Read every value below as a machine-learned estimate of what the stated method would give, not as a calculation or measurement. Some random noise has been added.

As for In occupying one Si site at the boundary between Si(111) and a film of YRh (remark: an idealized interface), the segregation energy (final minus initial energy as the dopant leaves the semiconductor interior for the best interface site) with ML-estimated DFT-r2SCAN comes out at about -1.74 eV.
The ML-estimated DFT-HSE06 prediction for the binding energy E<sub>b</sub> (energy released on pairing) for neutral defects of the Sb-Co pair (Sb<sub>Ge</sub>–Co<sub>i</sub>) in Ge is about 0.9 eV.
For F on Se's site next to Sn on Zn's site in zinc-blende ZnSe (F-43m), the ML-estimated DFT-HSE06 pairing energy (neutral defects, energy cost of separating the pair) is about 1.9 eV.
The ML-estimated DFT-r2SCAN result for the relaxed work of adhesion of the Sn(100)/SiC(11-20) (4H type) junction incorporating N at a coverage of 1/3 ML (remark: not checked against measurements) is about 1.6 J/m².
This section concerns interstitial Mo next to interstitial Mo in zinc-blende GaSb (F-43m), whose complex binding energy (isolated defects minus complex) for neutral pair from neutral constituents in ML-estimated DFT-HSE06 is 1.3 eV.
For Ga at a substitutional site neighboring Ti at a substitutional site in diamond-cubic Ge, the ML-estimated DFT-HSE06 binding energy (positive if they attract) (between neutral defects) is 0.1 eV.
In the ML-estimated DFT-r2SCAN description of Mg at a site normally held by Si sitting between the Hf5Si3 (Mn5Si3 type) film and the Si(111) surface (remark: an idealized interface), the dopant segregation energy is -2.21 eV.
Note on the complex formed by W in an interstitial position and Mg incorporated on the Zn sublattice in zinc-blende ZnSe: complex binding energy (positive if bound) for neutral pair from neutral constituents with ML-estimated DFT-HSE06 is 0.86 eV.
In this work, the interfacial segregation energy (energy at the preferred interface site, taking the semiconductor interior as zero) for a substitutional B atom at an interface site in the Ir (fcc)/Si(100) stack (remark: an idealized interface) at the ML-estimated DFT-r2SCAN level is -1.07 eV.
The interfacial segregation energy that ML-estimated DFT-r2SCAN assigns to an extra Fe atom between lattice sites at the interface between Ga (α-gallium) and Si(111) (remark: an idealized interface) is -1.6 eV.
The entry for the Pd(i)–Li(i) pair in cubic In2O3 records the ML-estimated DFT-HSE06 binding energy (positive means attraction) for neutral defects as 0.9 eV.
The ML-estimated DFT-r2SCAN work of adhesion (energy per area to part the interface into relaxed surfaces, leaving the impurity where the energy is lower) for CuZn(110)/Mg-terminated cubic perovskite-type KMgF3(001) with 2.1e14 atoms/cm² of C between film and substrate (remark: not checked against measurements) is 0.3 J/m².
The predicted solute segregation energy (energy with the dopant at its preferred interface site less that with it in the semiconductor) for substitutional Se on the Si site at the Cu/Si(111) interface (remark: an idealized interface), using ML-estimated DFT-r2SCAN, is -1.7 eV.
Here the Eb for neutral defects (positive means attraction) for a pair made of interstitial Cr and interstitial Ta in beta-Ga2O3 (C2/m, No. 12) is given by ML-estimated DFT-HSE06 as about 0.0 eV.
